Estimates for ideal, clean interfaces

Formula & Method & Remark & W$_{sep}$ [J/m^2] \\
\hline
film of NbIr (100) on YbIn (110) & surrogate r2SCAN+rVV10 & - & 3.4 \\
film of β-W (110) on Si$_2$N$_2$O (110) & surrogate r2SCAN+rVV10 & this method failed a lab check: work of separation & 2.72 \\
film of ZrSi$_2$ (021) on SrGa$_4$ (101) & surrogate r2SCAN+rVV10 & - & 1.79 \\
film of CrB$_4$ (001) on La$_{10}$Si$_8$O$_3$ (10-10) & surrogate r2SCAN+rVV10 & - & 2.83 \\